Output of a DFT surrogate.

Task: estimate the ML-r2SCAN with HSE06 band edges result for the interface between ZrB₁₂ and ZnTe (001) (remark: this method failed a lab check).
Answer: Ec − EF at the interface 1.0 eV

Q: What does ML-r2SCAN with HSE06 band edges give for the interface between ScNi₂Ga and GaN (0001) (remark: this method failed a lab check)?
A: The Ec − EF at the interface is 0.9 eV.